Estimated by a model fitted to DFT

[ML-estimated r²SCAN+rVV10] K3Sb(0001) [P63/mmc] on top of NaAlF4(010) [Cmcm]: ideal work of separation = 0.4 J/m2
[ML-estimated r²SCAN+rVV10] NaCl(100) [Fm-3m] on top of NaTmS2(10-14) [R-3m]: ideal work of separation = 0.7 J/m2
[ML-estimated r²SCAN+rVV10] Co(0001) on a Sc-terminated ScB2(0001) substrate (remark: this method has passed no lab check, and failed one on pairs that react): ideal work of separation = 4 J/m2
[ML-estimated r²SCAN+rVV10] TiN(001) on NbB(111) (CrB structure) (remark: this method has passed no lab check, and failed one on pairs that react): ideal work of separation = 2.5 J/m2